Learned estimates of DFT results.

| Formula | Functional | Remark | Result |
|---|---|---|---|
| amorphous Ga41Mg39Al13Y7 oxide | ML-r2SCAN | a learned potential made the glass | estimated band gap Eg including band-tail states 3.4 eV |
| amorphous yttrium aluminum germanium titanium oxide (Al/(Y+Al+Ge+Ti) = 0.32, Ge/(Y+Al+Ge+Ti) = 0.24, Ti/(Y+Al+Ge+Ti) = 0.07) | ML-r2SCAN | a learned potential made the glass | estimated band gap Eg including band-tail states 3.8 eV |
| amorphous lanthanum silicon strontium oxide (Si/(La+Si+Sr) = 0.38, Sr/(La+Si+Sr) = 0.2) | ML-HSE06 | a learned potential made the glass | estimated band gap Eg including band-tail states 5.4 eV |
| a-Se-Te-As (13 at.% Te and 12 at.% As, balance Se) | ML-HSE06 | a learned potential made the glass | estimated gap without tail states 1.8 eV |
| a-Se-Ge-S (21 at.% Ge and 8 at.% S, balance Se) | ML-r²SCAN+D3 | a learned potential made the glass | estimated gap without tail states 1.8 eV |
| amorphous aluminum germanium yttrium oxide (Ge/(Al+Ge+Y) = 0.34, Y/(Al+Ge+Y) = 0.04) | ML-r2SCAN | a learned potential made the glass | estimated band gap Eg including band-tail states 3.8 eV |
| a-SiMgON (24.1 at.% Si, 18.9 at.% Mg, 36.4 at.% O and 20.5 at.% N) | ML-HSE06 | a learned potential made the glass | estimated band gap Eg including band-tail states 4.2 eV |
| a-S-Ge-Sb (43 at.% Ge and 5 at.% Sb, balance S) | ML-HSE06 | a learned potential made the glass | estimated gap without tail states 2.1 eV |
| a-Ru-Se-S-Sb-As (29 at.% Se, 17 at.% S, 15 at.% Sb and 5 at.% As, balance Ru) | ML-r²SCAN+D3 | a learned potential made the glass | estimated gap without tail states 1.9 eV |
| a-Se-As-S-Si (26 at.% As, 20 at.% S and 17 at.% Si, balance Se) | ML-HSE06 | a learned potential made the glass | estimated gap without tail states 2.6 eV |
| amorphous gallium strontium oxide (Sr/(Ga+Sr) = 0.3) | ML-HSE06 | a learned potential made the glass | estimated band gap Eg including band-tail states 4.3 eV |
| amorphous As21Te53Se26 | ML-HSE06 | a learned potential made the glass | estimated gap without tail states 1.4 eV |
| amorphous Ga7Si9S74Te10 | ML-r²SCAN+D3 | a learned potential made the glass | estimated gap without tail states 1.6 eV |
| a-TaSiLaON (15.7 at.% Ta, 10 at.% Si, 7.7 at.% La, 58.7 at.% O and 8 at.% N) | ML-HSE06 | a learned potential made the glass | estimated band gap Eg including band-tail states 4.2 eV |
| amorphous Sr51Ge49 oxynitride with 14% N | ML-HSE06 | a learned potential made the glass | estimated band gap Eg including band-tail states 3.9 eV |
| amorphous magnesium aluminum silicon oxide (Al/(Mg+Al+Si) = 0.4, Si/(Mg+Al+Si) = 0.12) | ML-HSE06 | a learned potential made the glass | estimated band gap Eg including band-tail states 4.9 eV |